# Approximate values from a learned model for known or invented materials

We ran ML-r²SCAN on Mg3IrC in Pm-3m and found that its bulk elastic modulus is 112 GPa.
When the InAs0.125P0.875/InAs heterojunction, (110) orientation, at the in-plane lattice constant of InAs is calculated with ML-HSE06 with spin–orbit coupling (remark: this method failed a lab check), the ΔEc (InAs relative to InAs0.125P0.875) is -0.24 eV.
When LaN6 in P6/mmm is calculated with ML-r²SCAN, the intrinsic resistivity at 300 K is 52 μΩ cm.
We ran ML-HSE06 with spin–orbit coupling on the AlSb/In0.125Al0.125Ga0.75Sb heterojunction, (001) orientation, at the in-plane lattice constant of GaSb (remark: this method failed a lab check) and found that its ΔEc (In0.125Al0.125Ga0.75Sb relative to AlSb) is -0.39 eV.
We ran ML-RPBE on the (3-1-24) surface of Y13HfSn7Po7 in R3 and found that its RPBE-calculated sulfur adsorption energy ΔE_S* is -2.04 eV.
We ran ML-r2SCAN+D3 on glassy Si11Sb7Se82 (remark: a learned potential made the glass) and found that its formation energy per atom (ΔEf) is -0.10 eV per atom.
When the GaAs/GaP heterojunction, (110) orientation, at the in-plane lattice constant of Ge is calculated with ML-HSE06 with spin–orbit coupling (remark: this method failed a lab check), the ΔEc (GaP relative to GaAs) is 0.12 eV.
We ran ML-r2SCAN+rVV10 with HSE06 band edges on the MgBe2N2(10-11) [P-3m1]/Al2O3(100) [C2/m] interface and found that its ΔEv (MgBe2N2 relative to Al2O3) is 2.75 eV.
We ran ML-r²SCAN on ordered Sc0.5Ga0.5ZrN in P63/mmc and found that its formation energy from the elements is -1.55 eV per atom.
When Cd4Dy2NiAl2O11 in C2/m is calculated with ML-r2SCAN, quasi-harmonic to first order, the r²SCAN orientation-averaged coefficient of linear thermal expansion at room temperature is 7.3 10⁻⁶/K.
We ran ML-r2SCAN+rVV10 on a neutral Se-site vacancy in SrNa4Se6 in P3 (Se-rich) and found that its formation energy is 0.47 eV.
When P63/mmc C(0001) on Cmcm AgCuS(010) is calculated with ML-r2SCAN+rVV10 with HSE06 band edges (remark: this method failed a lab check), the electron injection barrier is 0.16 eV.